ML-hybrid DFT (HSE06) predicts that U3TlO9 (C2) has an estimated band gap of 3.16 eV.
ML-r2SCAN+U and HSE06 predicts that Fe7Mn16Ta8AsO48 (R3) has a high-frequency dielectric constant ε_∞ of 4.73.
ML-DFT (r2SCAN) gives the Ca2SiTe4(010) surface (Pnma) a γ_surf of 0.44 J m-2.
ML-r2SCAN with HSE06 band edges gives Fe on Ge's site in Bi12GeO20 (I23) (remark: further charges may be stable) an acceptor ionization energy (0/-1) of 1.47 eV.
ML-DFT (r2SCAN) gives the Ta–Y antisite pair in TaYC2 (P4/mmm) (charge: 0) a swap energy ΔE_swap for two nearby atoms of 1.51 eV.
ML-r2SCAN+rVV10 predicts that the diarsenic pentasulfide(10-1) surface (P2_1/c) has a VBM depth below vacuum of 6.11 eV.
ML-DFT (r2SCAN) gives a ZrTl gate electrode on amorphous HfSiO4 (remark: a learned potential made the glass) an unrelaxed W_sep of 0.66 J m-2.
an ML model of a dielectric-dependent hybrid + spin-orbit coupling predicts that β-Al0.75In0.25GaO3/β-Al1.5Ga0.5O3 on β-Ga2O3(010) (remark: this method failed a lab check) has a conduction band offset of the second layer with respect to the first layer of 0.95 eV.
ML-r2SCAN+rVV10 predicts that glassy Ti59C41 (ρ = 2.803 g/cm³) (remark: a learned potential made the glass) has an elastic modulus (E) of 276 GPa.
ML-DFT (r2SCAN) predicts that LaFr3Sb2O6 (P-3m1) (temperature: 300) has a Tr(κ_L)/3 of the isotopically pure material at 300 K (BTE, r2SCAN functional) of 1.60 W/m·K.
ML-HSE06 + spin-orbit coupling gives an Al0.3125In0.6875P/GaP heterostructure, pseudomorphic on InP(001) (remark: this method failed a lab check) a valence band offset of the first layer with respect to the second layer of -0.45 eV.
ML-DFT (r2SCAN) predicts that an isolated W solute atom in elemental gallium (Fm-3m) has an E_sol relative to the pure solute element of 1.45 eV.